Note: every value here is a machine-learned estimate of the named method's result; none was calculated or measured. Some random noise has been added.

For a system consisting of MnP-type NiSi(011) covered first with 7.6 F atoms per square nanometre and then with Bi(0001) (remark: not checked against measurements), the ML-predicted r2SCAN impurity-modified work of separation is 0.2 J/m².
Next is Nb(110) in contact with ZrO2(101) (tetragonal zirconia structure) across an interface containing an amount of C equivalent to 3/4 ML (remark: this method failed a lab check: a work of adhesion's change between two substrates), where ML-predicted r2SCAN+rVV10 puts the relaxed work of separation (impurity left on the energetically preferred surface) at about 1.0 J/m².
If ML-predicted r2SCAN+rVV10 is used for CuPd(110) deposited over a sheet density of 3.5e14 O atoms per cm² on PtCoO2(11-20) (delafossite structure) (remark: this method has passed no lab check, and failed one on pairs that react), the resulting relaxed interfacial work of separation is about 2.5 J/m².
Here the work of separation after relaxation for an interface holding O impurities at 5.7e14 cm⁻² between Nb(110) and NbB(111) (CrB structure) (remark: not checked against measurements) is given by ML-predicted r2SCAN as 3.45 J/m².
Question: For Ir(111) on Fe2P-type Pd2Si(0001) with 3/4 ML of N where the two meet (remark: this method has passed no lab check, and failed one on pairs that react), what is the work of adhesion (energy per area to part the interface into relaxed surfaces, leaving the impurity where the energy is lower) in ML-predicted r2SCAN+rVV10? Answer: 1.3 J/m2.
The relaxed work of separation (cost per unit area of detaching the film, with the impurity on the more favourable face) for Cu(111) bonded to rock salt-type ZrN(110) with a sheet density of 1.7e14 B atoms per cm² in between (remark: not checked against measurements), according to ML-predicted r2SCAN, is about 2.5 J/m2.
Entry for an interface holding Cl at an areal density of 9.6 nm^-2 between Rh(001) and In2O3(110) (bixbyite structure) (remark: this method failed a lab check: a work of adhesion's change between two substrates): ML-predicted r2SCAN+rVV10 interfacial work of separation = about 0.5 J/m².
If ML-predicted r2SCAN+rVV10 is used for a layer of Ru(0001) on a substrate of rock salt-type SrO(110) with 3.6 atoms/nm² of O sandwiched between them (remark: this method failed a lab check: a work of adhesion's change between two substrates), the resulting film-substrate work of separation (including relaxation, with the impurity remaining on the surface where it is more stable) is 1.5 J/m².
Our ML-predicted r2SCAN estimate of the relaxed work of adhesion for Mg(0001)/YSi(010) (CrB structure) with 1.2e15 atoms/cm² of Cl between film and substrate (remark: not checked against measurements) is 0.65 J/m2.
Method: ML-predicted r2SCAN+rVV10; property: work of separation (relaxed separated slabs minus the joined interface, per unit area, with the impurity on its preferred side); structure: the Ni(111)/bixbyite-type Y2O3(110) junction incorporating Ti impurities at 1.1e15 cm⁻² (remark: this method failed a lab check: a work of adhesion's change between two substrates); value: 2.5 J/m².
Estimated relaxed work of adhesion for fluorite-type CoSi2(111) covered first with 0.56 ML of F and then with CuZn(110) (remark: this method has passed no lab check, and failed one on pairs that react) (ML-predicted r2SCAN+rVV10): about 0.62 J/m2.
With exchange and correlation described by ML-predicted r2SCAN+rVV10, the relaxed separation work for the Ba(110)/calcium hexaboride-type LaB6(111) junction incorporating C at a coverage of 2.25 ML (remark: this method has passed no lab check, and failed one on pairs that react) is 0.9 J/m².
Density functional theory with ML-predicted r2SCAN+rVV10 puts the relaxed separation work (lower of the values for leaving the impurity on the film or on the substrate) for the interface between NiAl(110) and ε-TaN-type TaN(11-20) containing H at 0.50 monolayer coverage (remark: this method has passed no lab check, and failed one on pairs that react) at 0.8 J/m2.
In the case of α-cristobalite-type SiO2(101) covered first with 1.1e15 F atoms per square centimetre and then with Pt(001) (remark: not checked against measurements), the relaxed film-substrate work of separation from ML-predicted r2SCAN is about 0.4 J/m².
